Estimated by a model fitted to DFT

ML-estimated r²SCAN+rVV10 run on P63/mmc Zr(0001) on Im-3m Ir3Ge7(110) finished: work of separation W_sep = 3.56 J/m²
ML-estimated r²SCAN+rVV10 run on Ni3B(010) covered by Er(10-11) finished: work of separation W_sep = 4.38 J/m²
ML-estimated r²SCAN+rVV10 run on I4/m Zr5Te4(100) on Fd-3m La2Hf2O7(110) (remark: this method failed a lab check: work of separation) finished: work of separation W_sep = 1.1 J/m²
ML-estimated r²SCAN+rVV10 run on W2B(001) covered by Ni(100) finished: work of separation W_sep = 6.28 J/m²
ML-estimated r²SCAN+rVV10 run on Rh(100) covered by Zr5Ge3(10-10) finished: work of separation W_sep = 5.13 J/m²
ML-estimated r²SCAN+rVV10 run on F-43m AlSb(111)A on P63/mmc BaAgP(0001) finished: work of separation W_sep = 0.69 J/m²
ML-estimated r²SCAN+rVV10 run on Cu3TaTe4(110) covered by Be(0001) (remark: this method failed a lab check: work of separation) finished: work of separation W_sep = 0.72 J/m²
ML-estimated r²SCAN+rVV10 run on RuAl(110) covered by V3Si(110) finished: work of separation W_sep = 4.66 J/m²
ML-estimated r²SCAN+rVV10 run on TbHg(111) covered by ScB2(0001) finished: work of separation W_sep = 3.99 J/m²
ML-estimated r²SCAN+rVV10 run on LiOH(001) covered by Mo(100) (remark: this method failed a lab check: work of separation) finished: work of separation W_sep = 1.01 J/m²
ML-estimated r²SCAN+rVV10 run on P63/mmc Lu(0001) on Fd-3m YPt2(110) finished: work of separation W_sep = 4 J/m²
ML-estimated r²SCAN+rVV10 run on LaTe(100) covered by NiSb2(101) finished: work of separation W_sep = 1.42 J/m²
ML-estimated r²SCAN+rVV10 run on Al(100) covered by CaAg(001) finished: work of separation W_sep = 1.85 J/m²
ML-estimated r²SCAN+rVV10 run on Fm-3m Rb2PtCl6(111) on P3121 BiPO4(0001) finished: work of separation W_sep = 0.4 J/m²
ML-estimated r²SCAN+rVV10 run on Ti2AlN(0001) covered by Ni3C(11-23) finished: work of separation W_sep = 6.01 J/m²
ML-estimated r²SCAN+rVV10 run on Mg4Nb2O9(0001) covered by Zr(0001) (remark: this method failed a lab check: work of separation) finished: work of separation W_sep = 1.45 J/m²
ML-estimated r²SCAN+rVV10 run on HfN(100) covered by PrCd(110) finished: work of separation W_sep = 1.9 J/m²
ML-estimated r²SCAN+rVV10 run on NiPS3(001) covered by BiNbO4(010) finished: work of separation W_sep = 0.33 J/m²
ML-estimated r²SCAN+rVV10 run on Rh(001)–Si-terminated FeSi-type CoSi(111) interface (remark: this method has passed no lab check, and failed one on pairs that react) finished: work of separation W_sep = 4.78 J/m²
ML-estimated r²SCAN+rVV10 run on CaPtF6(01-12) covered by Ti3AlC(111) (remark: this method failed a lab check: work of separation) finished: work of separation W_sep = 4.8 J/m²
ML-estimated r²SCAN+rVV10 run on MnGa(001) covered by ThGe(100) finished: work of separation W_sep = 2.59 J/m²
ML-estimated r²SCAN+rVV10 run on CuCrO2(1-102) covered by Mo2N(001) (remark: this method failed a lab check: work of separation) finished: work of separation W_sep = 2.43 J/m²
ML-estimated r²SCAN+rVV10 run on Pm-3m Ti3AlC(110) on P-31m Ta2N(11-2-1) finished: work of separation W_sep = 4.35 J/m²
ML-estimated r²SCAN+rVV10 run on Ge(100) covered by Al(110) (remark: this method failed a lab check: work of separation) finished: work of separation W_sep = 2.14 J/m²